# Output of a DFT surrogate (not first-principles results)

Calculations on hexagonal ZnPtSc₂ in P6/mmm with ML-DFT (r2SCAN) yield a plasma energy of 4.1 eV.
Calculations on glassy Zn₀.₆₈Ta₀.₂₆Hf₀.₀₆Ox with ML-r2SCAN+rVV10 (remark: a learned potential made the glass) yield a density ρ of 6.9 g cm⁻³.
Calculations on Rh(111)/MoB₂(01−12) with ML-r2SCAN+rVV10 (remark: this method failed a lab check) yield an ideal work of separation of 4.3 J/m².
Calculations on orthorhombic Ga₂NiSc₂ in Amm2 with ML-DFT (r2SCAN) yield a plasma energy of 3.7 eV.
With ML-DFT (r2SCAN), we obtain for tetragonal Be₂GeON₂ in I-4m2 a bulk modulus B of 218 GPa.
Calculations on amorphous Sb13Al9Te50Ga28 with ML-r2SCAN+D3 (remark: a learned potential made the glass) yield an estimated Eg excluding tail states of 1.4 eV.
With an ML model of a learned potential, we obtain for amorphous Mg61Cu29Si10 oxide a density ρ of 3.2 g cm⁻³.
With ML-r2SCAN+U, we obtain for rhombohedral Mn₃CaO₇(0001) surface in R-3 (from the bulk band edges) an IP of 5.2 eV.
Calculations on triclinic AlCdMg₃AgY₃K₃Se₅Te₇ in P1 with ML-r2SCAN+rVV10 yield a bulk modulus B of 34 GPa.
Calculations on monoclinic Mo₂W₅V₅ in C2/m with ML-DFT (r2SCAN) yield a bulk modulus B of 261 GPa.
With ML-DFT (r2SCAN), we obtain for orthorhombic In₃Ca₇N₂ in Cmmm a plasma energy of 2.8 eV.
Calculations on trigonal MnSrSeO₆ in P312 with ML-r2SCAN+U yield a mh* of 10 m0.
With an ML model of a dielectric-dependent hybrid with spin–orbit coupling, we obtain for KTa0.25Sb0.75O3/CaZrO3 on SrZr0.5Sn0.5O3(001) (remark: this method failed a lab check) an Ec(CaZrO₃) - Ec(KTa₀.₂₅Sb₀.₇₅O₃) of 3.5 eV.
Calculations on Ba in dilute solid solution in cubic Ir (iridium) in P4₁32 with ML-DFT (r2SCAN) yield an E_sol relative to the pure solute element of 5.6 eV.
Calculations on Mg on Lu's site in Lu2Si2O7 in C2/m with ML-DD-RSH-CAM (remark: further charges may be stable) yield a charge-state transition level (0/1−) referenced to the VBM of 2.4 eV.
Calculations on Ir in dilute solid solution in bcc molybdenum with ML-DFT (r2SCAN) yield an E_sol relative to the pure solute element of 0.3 eV.
Calculations on hexagonal SnSi₇C₈ in P6₃mc with ML-DFT (r2SCAN) yield an estimated VBM–CBM gap of 2.3 eV.
With ML-DFT (r2SCAN), we obtain for tetragonal Nb₁₂MnO₁₁ in I4/mmm an estimated VBM–CBM gap of 0.0 eV.
With an ML model of the study of adsorption in HSE06 (starting from r2SCAN's structures), we obtain for monoclinic VAl₂Na₃O₆(0 1 0) surface in C2/m an energy of adsorption of H₂O from the Heyd–Scuseria–Ernzerhof (HSE06) functional of -0.9 eV.
With ML-r2SCAN+rVV10, we obtain for the (001) surface of PbCu2O2 in C2/c a surface energy of 0.8 J/m².
Calculations on monoclinic Al₄BaS₇ in Pc with ML-hybrid DFT (HSE06) yield an optical permittivity ε_opt of 4.4.
Calculations on monoclinic Zn₂PN₃(0 0 1) surface in Cc (from the bulk band edges) with ML-DFT (r2SCAN) yield an IP of 5.9 eV.
Calculations on cubic CdSe(110) grown on trigonal CaO₂H₂(0001) with ML-r2SCAN+rVV10 (remark: this method failed a lab check) yield an ideal work of separation of 0.2 J/m².
Calculations on CsKCu2TeS in Pmmn with ML-DFT (r2SCAN) yield a mean linear CTE at 300 K of 25 ×10⁻⁶ K⁻¹.